Estimates for ideal, clean interfaces

film of Si2N2O(100) on rhombohedral LaAlO3(10-11); ML-estimated r2SCAN+rVV10; work of separation 3.68 J/m²
film of Pd(110) on YI3(0001); ML-estimated r2SCAN+rVV10 (remark: this method failed a lab check: work of separation); work of separation 0.89 J/m²
W-ended CuAl2-type W2B(001)–Fe(110) interface; ML-estimated r2SCAN+rVV10 (remark: this method has passed no lab check, and failed one on pairs that react); work of separation 5.65 J/m²
film of Pd(111) on GaP(110); ML-estimated r2SCAN+rVV10 (remark: this method failed a lab check: work of separation); work of separation 2.6 J/m²